Machine-learning estimates, not calculations

Fm-3m Rb2TeCl6(110) deposited on I4/mmm Ba2ZrS4(001) by ML-r²SCAN+rVV10 → work per unit area to separate the interface into two free surfaces 0.2 J/m2